# A fitted model's guesses for materials that may not exist (not first-principles results)

monoclinic Ba<sub>2</sub>Cu<sub>2</sub>S<sub>3</sub> (space group C2/m); ML-r2SCAN (remark: without LO-TO splitting); highest phonon wavenumber at q = 0 (without LO–TO splitting) 328 cm-1
cubic Li<sub>3</sub>LaSe<sub>3</sub> (space group P2<sub>1</sub>3); ML-r²SCAN+rVV10 (remark: without LO-TO splitting); highest phonon wavenumber at q = 0 (without LO–TO splitting) 362 cm-1
tetragonal Ba<sub>2</sub>OTe (space group P4/nmm); ML-r²SCAN+rVV10 (remark: without LO-TO splitting); highest phonon wavenumber at q = 0 (without LO–TO splitting) 375 cm-1
NaSc3S5 (space group C2/c); ML-r²SCAN+rVV10 (remark: without LO-TO splitting); highest phonon wavenumber at q = 0 (without LO–TO splitting) 375 cm-1
monoclinic MgZn<sub>5</sub>Be<sub>4</sub>S<sub>10</sub> (space group Cm); ML-r2SCAN (remark: without LO-TO splitting); highest phonon wavenumber at q = 0 (without LO–TO splitting) 581 cm-1
monoclinic HgO<sub>2</sub> (space group C2/m); ML-r²SCANh (remark: without LO-TO splitting); highest phonon wavenumber at q = 0 (without LO–TO splitting) 894 cm-1
orthorhombic NdSnO<sub>3</sub> (space group Pnma); ML-r²SCAN+U (remark: without LO-TO splitting); highest phonon wavenumber at q = 0 (without LO–TO splitting) 596 cm-1
NaTlF4 (space group P63mc); ML-r2SCAN (remark: without LO-TO splitting); highest phonon wavenumber at q = 0 (without LO–TO splitting) 471 cm-1
cubic ZnMnAl<sub>4</sub>O<sub>8</sub> (space group F-43m); ML-r²SCAN+U (remark: without LO-TO splitting); highest phonon wavenumber at q = 0 (without LO–TO splitting) 769 cm-1
monoclinic LaGa<sub>3</sub>(BO<sub>3</sub>)<sub>4</sub> (space group C2); ML-r2SCAN (remark: without LO-TO splitting); highest phonon wavenumber at q = 0 (without LO–TO splitting) 1365 cm-1
LiZn2AlTe4 (space group I-42m); ML-r2SCAN (remark: without LO-TO splitting); highest phonon wavenumber at q = 0 (without LO–TO splitting) 366 cm-1
MgFeGaO4 (space group P1); ML-r²SCAN+U (remark: without LO-TO splitting); highest phonon wavenumber at q = 0 (without LO–TO splitting) 689 cm-1
orthorhombic Er<sub>6</sub>In<sub>3</sub>Te<sub>3</sub>IrSe<sub>2</sub> (space group C222); ML-r2SCAN (remark: without LO-TO splitting); highest phonon wavenumber at q = 0 (without LO–TO splitting) 207 cm-1
orthorhombic Ba<sub>5</sub>Ge<sub>2</sub>P<sub>2</sub>RhO<sub>7</sub> (space group Ima2); ML-r2SCAN (remark: without LO-TO splitting); highest phonon wavenumber at q = 0 (without LO–TO splitting) 751 cm-1
CeMg2Si2-type BaPd<sub>2</sub>As<sub>2</sub>; ML-r2SCAN (remark: without LO-TO splitting); highest phonon wavenumber at q = 0 (without LO–TO splitting) 214 cm-1
Sr3CaLa6Ge2 (space group R32); ML-r2SCAN (remark: without LO-TO splitting); highest phonon wavenumber at q = 0 (without LO–TO splitting) 147 cm-1